Estimates for ideal, clean interfaces

Task: estimate the ML-r²SCAN+rVV10 result for the cubic Ca(110)/cubic Mo3Si(110) interface.
Answer: W_sep 2.44 J/m^2

Task: estimate the ML-r²SCAN+rVV10 result for the orthorhombic ZrPtGe(001)/rock-salt PaAs(100) interface.
Answer: W_sep 2.56 J/m^2

Task: estimate the ML-r²SCAN+rVV10 result for the trigonal Co2AlSi2(11-20)/ε-Cu15Si4(110) interface.
Answer: W_sep 3.13 J/m^2

Task: estimate the ML-r²SCAN+rVV10 result for the hexagonal Mo2GaC(0001)/hexagonal BN(0001) interface (remark: this method failed a lab check: work of separation).
Answer: W_sep 0.9 J/m^2

Task: estimate the ML-r²SCAN+rVV10 result for Fdd2 Ag2O3(010) on Fm-3m CaO(100).
Answer: W_sep 1.86 J/m^2

Task: estimate the ML-r²SCAN+rVV10 result for the cubic Li3Sb(110)/cubic Li2AgSb(110) interface.
Answer: W_sep 1.34 J/m^2

Q: What does ML-r²SCAN+rVV10 give for P-6m2 MoC(10-11) on Fm-3m Ir(100)?
A: The W_sep is 5.54 J/m^2.

Task: estimate the ML-r²SCAN+rVV10 result for the orthorhombic PdGe(011)/rock-salt MgO(100) interface (remark: this method failed a lab check: work of separation).
Answer: W_sep 0.56 J/m^2

Task: estimate the ML-r²SCAN+rVV10 result for the fcc Al(100)/monoclinic La2Si2O7(001) interface (remark: this method failed a lab check: work of separation).
Answer: W_sep 1 J/m^2

Task: estimate the ML-r²SCAN+rVV10 result for the bcc W(110)/orthorhombic BaAg2(112) interface.
Answer: W_sep 2.49 J/m^2

Task: estimate the ML-r²SCAN+rVV10 result for the tetragonal Hf3Si2(110)/hexagonal WC(10-11) interface.
Answer: W_sep 4.53 J/m^2

Q: What does ML-r²SCAN+rVV10 give for the bcc Cs(110)/CaCu5-type ThIr5(11-21) interface?
A: The W_sep is 1.21 J/m^2.